Estimates from a network trained on simulations for real and hypothetical materials (not first-principles results):

formula, symmetry, case, theory, remark, result
Mn3Ca13, Im-3m, (110) surface, ML-DFT-r2SCAN, -, work function 2.85 eV
amorphous (Ta2O5)0.424(Bi2O3)0.161(SiO2)0.305(Nb2O5)0.11, -, -, ML-r²SCAN+rVV10, a learned potential made the glass, mass density ρ_m 6.44 g/cm3
amorphous Hf84La9Cu7 oxide, -, -, ML-r²SCAN with HSE06's shift, a learned potential made the glass; this method failed a lab check, estimated optical band gap E_g from the Tauc plot 4.82 eV
monoclinic TlCuZn12S14, #4, missing S atom (V_S), ML-DD-RSH-CAM, further charges may be stable, acceptor ionization energy (0/1−) 2.40 eV